In place of calculations or measurements, all entries below give a machine-learned model's estimate of what the named method would yield. Some random noise has been added.

For one Y atom in place of a host B atom immediately neighbouring substitutional Bi on the N site in cubic BN, the pair binding energy (neutral charge states, negative if unbound) expected from ML-HSE06 is about -0.8 eV.
Note on a pair of adjacent defects in β-Ga2O3 comprising a single N atom replacing O and Li at a site normally held by Ga: defect-pair binding energy (all species neutral, positive for attraction) with ML-HSE06 is 0.8 eV.
For Zr on the Ga sublattice next to the Bi_Ga substitutional defect in zinc-blende GaP (remark: all defects neutral), the ML-HSE06 defect-defect binding energy is 0.63 eV.
Q: What is the ML-HSE06 pairing energy (isolated neutral defects minus neutral pair, positive if bound) for a single H interstitial adjacent to Ag substituting for Si in β-Si3N4? A: 4.37 eV.
The ML-HSE06 pair binding strength (energy by which the neutral pair lies below its separate neutral constituents) for a defect pair in monolayer MoSe2 with an adsorbed Hf atom next to substitutional Sb on the Se site is about -0.1 eV.
ML-HSE06 | Cr occupying one W site immediately neighbouring H occupying one Se site in bulk 2H-WSe2 | binding energy (drop in energy from two distant neutral defects to one neutral pair) | 1.01 eV
Based on ML-HSE06, the neutral complex binding energy for a vacancy on the Al sublattice and Si at a site normally held by La in adjacent positions in the LaAlO3 (R-3c) lattice is estimated at 7.3 eV.
